In place of calculations or measurements, all entries below give a machine-learned model's estimate of what the named method would yield. Some random noise has been added.

Applied to a single Ni interstitial where ErSi meets SiGe(001) (remark: an idealized interface), ML-r2SCAN gives the segregation energy (dopant energy at the best interface site minus that inside the semiconductor) as about -1.6 eV.
Applied to the O_i defect in the interfacial region of Bi/SiGe(001) (remark: an idealized interface), ML-r2SCAN gives the dopant segregation energy (positive if the dopant prefers the semiconductor interior to every interface site) as -0.4 eV.
For the Nb_i defect at the interface of Hf₂Si on SiGe(001) (remark: an idealized interface), the ML-r2SCAN best-site segregation energy is -2.60 eV.
ML-r2SCAN | S on the Si sublattice at the interface of amorphous Al₂O₃ on Si(001) (remark: an idealized interface; a learned potential made the glass) | segregation energy (dopant energy at the best interface site minus that inside the semiconductor) | -2.27 eV
The energy of segregation (dopant at the optimal interface site minus dopant in the semiconductor) obtained with ML-r2SCAN for the TiN (rock salt)/Si(111) heterointerface hosting Sb occupying one Si site (remark: an idealized interface) is -0.7 eV.
In the case of Ta at an interstitial site at the junction of NiP₃ and Si(110) (remark: an idealized interface), the segregation energy (energy change on moving the dopant from inside the semiconductor to its most stable interface site) from ML-r2SCAN is -2.11 eV.
Here the solute segregation energy (energy with the dopant at its preferred interface site less that with it in the semiconductor) for a single H interstitial where amorphous Ta₀.₆Si₀.₄O₂.₃ meets Si(001) (remark: an idealized interface; a learned potential made the glass) is given by ML-r2SCAN as about -0.10 eV.
[ML-r2SCAN] The minimum segregation energy (interface minus semiconductor interior, at the most favourable site) for the TiAl₃/Si(001) heterointerface hosting the C-on-Si substitution (remark: an idealized interface) is -0.5 eV.
Using ML-r2SCAN, we find that the segregation energy (best interface site versus semiconductor bulk, negative values favour pile-up) for the Ru interstitial at an interface site in the amorphous Al₀.₆Si₀.₄O₁.₇/Si(001) stack (remark: an idealized interface; a learned potential made the glass) is -0.5 eV.
The short answer is that the ML-r2SCAN segregation energy (best interface site versus semiconductor bulk, negative values favour pile-up) for a single N interstitial located at the Si(001)/ZrAg boundary (remark: an idealized interface) is -2.5 eV.
[ML-r2SCAN] The best-site segregation energy for an interface between ScSi and Ge(110) containing one Te atom in place of a host Ge atom (remark: an idealized interface) is -2.6 eV.
Within ML-r2SCAN, the interface segregation energy (referenced to the dopant inside the semiconductor, negative if the best interface site attracts it) for Sn on the Ge sublattice at the interface of Tl (hcp) on Ge(001) (remark: an idealized interface) comes to -0.69 eV.
For a system consisting of the LaNi₃ (relaxed from COD 1539220)/Si(111) interface with C occupying one Si site (remark: an idealized interface), the ML-r2SCAN interfacial dopant segregation energy is -1.1 eV.
The ML-r2SCAN result for the dopant segregation energy (best interface site relative to the semiconductor interior, negative if the interface is preferred) of the Ni₃Si/Ge(110) interface with B occupying one Ge site (remark: an idealized interface) is -0.22 eV.
